Neural-network predictions for real and hypothetical materials (not calculations)

crystal	symmetry	case	theory	remark	result
monoclinic Hf2Te3S26	P2_1/m	-	ML-r²SCAN and r²SCAN+rVV10	-	static dielectric constant 8.5
bilayer TaIrTe4	-	-	ML-r²SCAN+rVV10	this method failed a lab check	work of separation 0.353 J/m²
amorphous Hf0.7Al0.3O1.85 gate dielectric on GaAs	-	-	ML-r²SCAN with hybrid band edges	a learned potential made the glass; this method failed a lab check	electron barrier 2.22 eV
tetragonal YNiCuSi2	I-4m2	(112) facet	ML-r2SCAN	-	work function 4.32 eV
Cu3NbSe4	P-43m	Nb migration by the vacancy mechanism, charge: 1, path: the easiest	ML-HSE06 on a learned potential's paths	-	migration barrier 1.70 eV
monoclinic MgTi2S4	C2/m	-	ML-r2SCAN	-	predicted band gap 0.00 eV
rhombohedral Sr3LaRhO6	R-3c	-	ML-r2SCAN	without LO-TO splitting	highest zone-center phonon 558 cm⁻¹
Al0.625In0.375P/Zn0.6875Hg0.3125Se heterostructure on a (110) GaAs substrate	-	-	ML-HSE06 + SOC	this method failed a lab check	electron barrier from the first layer into the second -0.68 eV
Rh(001)/paratellurite-structured TeO2(101) stack	-	-	ML-r²SCAN+rVV10 with HSE06 band edges	-	electron barrier 2.00 eV
trigonal RhTe2	P-3m1	(01-12) facet	ML-r2SCAN	-	adsorption energy of OH by r2SCAN 0.65 eV
cubic CaCo2O4	Fd-3m	(100) facet	ML-r2SCAN	-	surface energy 1.44 J/m²
tetragonal Ni5AgAl4	P4/mmm	-	ML-r2SCAN	-	plasma frequency 5.99 eV
Tc in Cu at 450 K	-	-	ML-r2SCAN	-	free energy of segregation to grain boundaries -0.30 eV
glassy Ga21Ge49Se30	-	-	ML-r2SCAN	a learned potential made the glass	static dielectric constant 18.4
Mg2GeB2O7	P-421m	(201) surface, from the bulk band edges	ML-HSE06	-	ionization energy 8.17 eV
orthorhombic RaZnO2	Pnma	-	ML-r2SCAN	-	bulk modulus 80 GPa